Machine-learning estimates, not calculations

| formula | space group | case | theory | pair binding energy at total charge -2 [eV] |
|---|---|---|---|---|
| β-Ga2O3 | C2/m | nearest-neighbour pair of one K atom in place of a host Ga atom and the Lu_Ga substitutional defect | estimated HSE06 | 0.12 |